Machine-learning estimates for possibly hypothetical materials (not simulated directly)

ML-DFT-r2SCAN gives CaCu<sub>2</sub>Si<sub>3</sub>P<sub>6</sub> in P1 a polaronic electron mass of 0.54 m_e.
ML-DFT-r2SCAN gives Ba<sub>2</sub>GdSbO<sub>6</sub> double perovskite a polaronic electron mass of 0.65 m_e.
ML-DFT-r2SCAN gives Ce6ZnSi2S14 in P3 a polaronic electron mass of 3.15 m_e.
ML-DFT-r2SCAN gives LiAl(CO<sub>3</sub>)(OH)<sub>2</sub> in Imma a polaronic electron mass of 1.05 m_e.
ML-DFT-r2SCAN predicts that TbEuTa<sub>2</sub>O<sub>8</sub> in R3 has a polaronic electron mass of 6.5 m_e.
ML-DFT-r2SCAN predicts that PbSc2O4 in Ama2 has a polaronic electron mass of 1.81 m_e.
ML-DFT-r2SCAN gives CaLaGa<sub>3</sub>S<sub>7</sub> in P2<sub>1</sub> a polaronic electron mass of 1.14 m_e.
ML-DFT-r2SCAN predicts that MgZn2B4H12O3 in P21 has a polaronic electron mass of 1.45 m_e.
ML-DFT-r2SCAN gives La<sub>4</sub>N<sub>2</sub>Se<sub>3</sub> in Pnnm a polaronic electron mass of 1.19 m_e.
ML-DFT-r2SCAN gives C<sub>17</sub>H<sub>16</sub>Br<sub>2</sub>N<sub>2</sub> in P2<sub>1</sub> a polaronic electron mass of 6.3 m_e.
ML-r2SCAN+rVV10 and r2SCAN predicts that K<sub>3</sub>As in P6<sub>3</sub>/mmc has a polaronic electron mass of 0.190 m_e.
ML-DFT-r2SCAN predicts that Eu<sub>2</sub>O<sub>3</sub> in P31c has a polaronic electron mass of 4.5 m_e.
ML-r2SCAN+rVV10 and r2SCAN gives K2Se2 in P-62m a polaronic electron mass of 0.80 m_e.
ML-DFT-r2SCAN gives NaDy(CO<sub>3</sub>)<sub>2</sub> in C2/c a polaronic electron mass of 4.5 m_e.
ML-DFT-r2SCAN predicts that Ba<sub>2</sub>InO<sub>3</sub>F in P4/nmm has a polaronic electron mass of 0.70 m_e.
ML-r2SCAN+U+rVV10 and r2SCAN+U gives CuO2 in P63mc a polaronic electron mass of 1.01 m_e.
ML-DFT-r2SCAN predicts that BaCa2Mg15O18 in Cmm2 has a polaronic electron mass of 0.65 m_e.
ML-DFT-r2SCAN predicts that Li2GeSiS4 in Pmn21 has a polaronic electron mass of 0.84 m_e.
ML-DFT-r2SCAN predicts that K3RbTe4O14 in P-43m has a polaronic electron mass of 0.50 m_e.
ML-DFT-r2SCAN gives BaSb<sub>6</sub>Si<sub>3</sub>B<sub>6</sub>O<sub>24</sub>F<sub>2</sub> in P3m1 a polaronic electron mass of 2.73 m_e.
ML-DFT-r2SCAN predicts that LiAg<sub>2</sub>F<sub>6</sub> in Pc has a polaronic electron mass of 7.0 m_e.
ML-DFT-r2SCAN gives Al<sub>4</sub>GeO<sub>4</sub> in Cmc2<sub>1</sub> a polaronic electron mass of 0.50 m_e.
ML-DFT-r2SCAN gives Mg(IO<sub>3</sub>)<sub>2</sub> in P2<sub>1</sub> a polaronic electron mass of 3.04 m_e.
ML-DFT-r2SCAN gives KCd(CO<sub>3</sub>)F in P-6c2 a polaronic electron mass of 1.39 m_e.
ML-DFT-r2SCAN predicts that SrMg<sub>2</sub>F<sub>6</sub> in Pnma has a polaronic electron mass of 1.45 m_e.
ML-DFT-r2SCAN gives K<sub>2</sub>BiNbO<sub>6</sub> in Fm-3m a polaronic electron mass of 0.47 m_e.
ML-DFT-r2SCAN predicts that Mg<sub>4</sub>P<sub>6</sub>O<sub>19</sub> in P-1 has a polaronic electron mass of 0.80 m_e.
ML-r2SCAN+rVV10 and r2SCAN predicts that Mg<sub>3</sub>Al<sub>4</sub>Fe<sub>2</sub>Te<sub>12</sub> in P-1 has a polaronic electron mass of 1.61 m_e.
ML-DFT-r2SCAN predicts that orthorhombic CdO2Sr in Pnma has a polaronic electron mass of 0.370 m_e.
ML-DFT-r2SCAN gives NaGd(CO3)(OH)2 in Imma a polaronic electron mass of 12.6 m_e.
ML-DFT-r2SCAN gives Co2As2O7 in C2/c a polaronic electron mass of 0.56 m_e.